ML-r2SCAN+U shifted to the HSE06 gap gives La₃TlO₆ [C222, orthorhombic] a refractive index at long wavelengths of 2.07.
ML-r2SCAN+rVV10 shifted to the HSE06 gap predicts that PdHfSe₂ [P2₁/c, monoclinic] has a refractive index at long wavelengths of 3.48.
ML-r2SCAN+rVV10 shifted to the HSE06 gap predicts that C₁₃H₁₇TaO₂Se [P1̄, triclinic] has a refractive index at long wavelengths of 1.87.
ML-r2SCAN+U shifted to the HSE06 gap predicts that AgCrF₄ [C2/c, monoclinic] has a refractive index at long wavelengths of 1.65.